Surrogate-model predictions for possibly hypothetical materials (not simulated directly):

tetragonal BaHI(001) covered by rock-salt MgO(100)
functional: ML-r2SCAN+rVV10
remark: this method failed a lab check
work of interfacial separation: 0.2 J/m^2

F-43m InP(110) on Cmc21 CaMgF4(010)
functional: ML-r2SCAN+rVV10
remark: this method failed a lab check
work of interfacial separation: 0.5 J/m^2

orthorhombic PtF4(110) covered by cubic Mg2Sn(110)
functional: ML-r2SCAN+rVV10
remark: this method failed a lab check
work of interfacial separation: 4.3 J/m^2

tetragonal BaHfN2(001) covered by anti-Ruddlesden-Popper Ca4P2O(001)
functional: ML-r2SCAN+rVV10
remark: this method failed a lab check
work of interfacial separation: 0.9 J/m^2